Surrogate-model predictions

ML-r2SCAN+rVV10 predicts that P-6m2 LiPd(0001) on I4/mcm Mo5Ge3(100) has an interface separation energy of 2.48 J m-2.
ML-r2SCAN+rVV10 gives Pnma GdAlO3(001) on P42/mmc PtS(101) an interface separation energy of 0.92 J m-2.
ML-r2SCAN+rVV10 predicts that a Pd(100)/Cu$_{2}$ZnSnS$_{4}$(100) junction (remark: this method failed a lab check: work of separation) has an interface separation energy of 2.44 J m-2.
ML-r2SCAN+rVV10 predicts that a TiAl(110)/Ni$_{3}$Si(100) junction has an interface separation energy of 4.98 J m-2.
ML-r2SCAN+rVV10 predicts that an Au$_{2}$O$_{3}$(100)/KLaO$_{2}$(0001) junction has an interface separation energy of 1.46 J m-2.
ML-r2SCAN+rVV10 gives a NaNO$_{3}$(0001)/SnSe$_{2}$(0001) junction an interface separation energy of 0.15 J m-2.
ML-r2SCAN+rVV10 gives a Cr$_{3}$C(010)/Bi$_{3}$Se$_{4}$(0001) junction an interface separation energy of 3.2 J m-2.
ML-r2SCAN+rVV10 gives Pm-3m VRh3(110) on F-43m GaSb(110) (remark: this method failed a lab check: work of separation) an interface separation energy of 2.87 J m-2.
ML-r2SCAN+rVV10 predicts that a CoSn$_{2}$(101)/SrP(10$\bar{1}$0) junction (remark: this method failed a lab check: work of separation) has an interface separation energy of 1.35 J m-2.
ML-r2SCAN+rVV10 gives a Li(111)/BaTiF$_{6}$(11$\bar{2}$0) junction (remark: this method failed a lab check: work of separation) an interface separation energy of 1.45 J m-2.
ML-r2SCAN+rVV10 gives a PdTe(0001)/BaS$_{3}$(001) junction (remark: this method failed a lab check: work of separation) an interface separation energy of 0.93 J m-2.
ML-r2SCAN+rVV10 predicts that Fd-3m YRh2(110) on Pnma Ir2Si(010) has an interface separation energy of 4.39 J m-2.
ML-r2SCAN+rVV10 gives an Y$_{3}$Ge$_{5}$(011)/monoclinic Al$_{2}$O$_{3}$(100) junction (remark: this method failed a lab check: work of separation) an interface separation energy of 0.72 J m-2.
ML-r2SCAN+rVV10 predicts that an A15 W(100)/WSi$_{2}$(001) junction has an interface separation energy of 5.09 J m-2.
ML-r2SCAN+rVV10 predicts that an IrO$_{2}$(101)/RuO$_{2}$(100) junction has an interface separation energy of 3.18 J m-2.
ML-r2SCAN+rVV10 gives a Sc(0001) coating on Pb-terminated PbTiO$_{3}$(100) (remark: this method failed a lab check: a work of adhesion's change between two substrates) a work of interfacial separation per unit area of 1.9 J m-2.